# Learned estimates of DFT results for possibly hypothetical materials (not calculations)

With ML-r²SCAN, we obtain for Ca2Sn (space group Pnma) a static dielectric constant of 24.2.